K3Bi(10-10) grown on ZnSiO3(110) by ML-r2SCAN+rVV10 (remark: this method failed a lab check) -> work of separation (WoS) 0.78 J/m^2
Ba5Sb4(100) grown on cubic CdS(110) by ML-r2SCAN+rVV10 (remark: this method failed a lab check) -> work of separation (WoS) 1.01 J/m^2
Pnma NiSi(001) on C2/m Ga2O3(100) by ML-r2SCAN+rVV10 (remark: this method failed a lab check) -> work of separation (WoS) 1.24 J/m^2
ZnSe(110) grown on CoSn(10-10) by ML-r2SCAN+rVV10 (remark: this method failed a lab check) -> work of separation (WoS) 1.20 J/m^2
Pnma ScAlO3(100) on Fm-3m Al(100), fit 4 by ML-r2SCAN+rVV10 (remark: this method failed a lab check) -> work of separation (WoS) 1.36 J/m^2
MgF2(100) grown on PbTe(100) by ML-r2SCAN+rVV10 (remark: this method failed a lab check) -> work of separation (WoS) 0.25 J/m^2
HfH2(101) grown on BaO2(110) by ML-r2SCAN+rVV10 (remark: this method failed a lab check) -> work of separation (WoS) 3.21 J/m^2
Cu3VSe4(110) grown on rhombohedral InSe(0001) by ML-r2SCAN+rVV10 (remark: this method failed a lab check) -> work of separation (WoS) 0.41 J/m^2
ZrTe2(0001) grown on LiBr(100), fit 2 by ML-r2SCAN+rVV10 (remark: this method failed a lab check) -> work of separation (WoS) 0.22 J/m^2
CaO(100) grown on ReSiS(001) (P4/nmm) by ML-r2SCAN+rVV10 (remark: this method failed a lab check) -> work of separation (WoS) 0.42 J/m^2
GdSb(100) grown on rhombohedral GeTe(11-20) by ML-r2SCAN+rVV10 (remark: this method failed a lab check) -> work of separation (WoS) 0.71 J/m^2
BeTe(100) grown on RbTmS2(0001) by ML-r2SCAN+rVV10 (remark: this method failed a lab check) -> work of separation (WoS) 0.21 J/m^2
P4/mmm NbRu(101) on Cmc21 Bi2GeO5(110) by ML-r2SCAN+rVV10 (remark: this method failed a lab check) -> work of separation (WoS) 2.73 J/m^2
Al(111) grown on ZrNi3(10-10) by ML-r2SCAN+rVV10 (remark: this method failed a lab check) -> work of separation (WoS) 4.25 J/m^2
Sc2O2S(0001) grown on RuSb2(110) by ML-r2SCAN+rVV10 (remark: this method failed a lab check) -> work of separation (WoS) 0.32 J/m^2
Li3As(0001) grown on Si2N2O(010) by ML-r2SCAN+rVV10 (remark: this method failed a lab check) -> work of separation (WoS) 1.91 J/m^2
Gd2Sn2O7(110) grown on ZnO(0001)B, fit 2 by ML-r2SCAN+rVV10 (remark: this method failed a lab check) -> work of separation (WoS) 1.64 J/m^2
Ni(111) grown on Cs2Se3(110) by ML-r2SCAN+rVV10 (remark: this method failed a lab check) -> work of separation (WoS) 1.21 J/m^2
P-3m1 TiTe2(0001) on Fd-3m La2Zr2O7(110) by ML-r2SCAN+rVV10 (remark: this method failed a lab check) -> work of separation (WoS) 0.28 J/m^2
YPO4(110) grown on Mg(0001) by ML-r2SCAN+rVV10 (remark: this method failed a lab check) -> work of separation (WoS) 0.72 J/m^2
GaS(0001) grown on ThSe(100) by ML-r2SCAN+rVV10 (remark: this method failed a lab check) -> work of separation (WoS) 0.82 J/m^2
R-3m NaInS2(10-14) on I4/mmm XeF2(101) by ML-r2SCAN+rVV10 (remark: this method failed a lab check) -> work of separation (WoS) 0.46 J/m^2
HfIr3(100) grown on PtCoO2(01-12) by ML-r2SCAN+rVV10 (remark: this method failed a lab check) -> work of separation (WoS) 3.47 J/m^2
CuGaSe2(101) grown on ErNiSb(110), fit 2 by ML-r2SCAN+rVV10 (remark: this method failed a lab check) -> work of separation (WoS) 1.37 J/m^2